Surrogate-model predictions for known or invented materials.

| compound | space group | system | theory | remark | result |
|---|---|---|---|---|---|
| Cl4 Mg1 Na2 | #121 | - | ML-r2SCAN+U+rVV10 | - | predicted band gap 5.44 eV |
| GdMg3Be(BF4)7F4 | P1 | - | ML-r²SCAN | - | shear modulus 16.0 GPa |
| Al1 Au1 | #62 | (010) surface | ML-r²SCAN | - | work function 4.60 eV |
| I5 Sn1 Y1 | #11 | - | ML-r2SCAN, averaged at 300 K, over all directions | - | mean hole mass 1.23 mₑ |
| non-crystalline 60ZnO–17.6In2O3–17.6SnO2–4.7WO3 (mol%) | - | - | ML-r²SCAN | a learned potential made the glass | static dielectric constant 15.4 |
| non-crystalline Al0.45Hf0.43Y0.12O1.205N0.34 | - | - | ML-r2SCAN+rVV10 | a learned potential made the glass | formation energy -3.05 eV/atom |
| film of Pb(001) on Ca-ended CaTiO3(010) | - | - | ML-r2SCAN+rVV10 with HSE06 band edges | - | electron barrier 1.30 eV |
| Ba9 Hg2 Se3 Te6 | #19 | - | ML-r2SCAN+rVV10 | - | hole mass 1.89 m_e |